ML-r2SCAN+U gives CoP4Pr3Se16 in P1 a shear elastic modulus of 10.7 GPa.

ML-r2SCAN+rVV10 gives AuScTe3 in Cmcm a shear elastic modulus of 18.3 GPa.

ML-DFT (r2SCAN) predicts that AgCoCuHf in Pmmm has a shear elastic modulus of 59 GPa.

ML-DFT (r2SCAN) predicts that Ta3PC in Pnma has a shear elastic modulus of 134 GPa.